Learned estimates of DFT results for real and hypothetical materials

formula  symmetry  system  theory  ionization energy [eV]
(001) TiBaO3 surface  P21/m, no. 11  from the bulk band edges  ML-HSE06  6.39
Ca2RuO5  Pnma  (101) surface, from the bulk band edges  ML-r²SCAN  5.09
InTaO4  I41md  (100) surface, from the bulk band edges  ML-HSE06  8.54
(211) Si15CS32 surface  I-4, no. 82  from the bulk band edges  ML-HSE06  7.08
(101) C6H7N3OS surface  P-1, no. 2  from the bulk band edges  ML-HSE06  6.21
(100) Ta2O5 surface  C2/c, no. 15  from the bulk band edges  ML-HSE06  8.92
Ca5ZnO6  C2/m  (101) surface, from the bulk band edges  ML-HSE06  5.19
(110) columbite-type V2CdO6 surface  -  from the bulk band edges  ML-r²SCAN  8.32